- Cs2Mo5Te13 (I4mm): ML-r2SCAN+U (remark: without LO-TO splitting) highest zone-center phonon 275 cm-1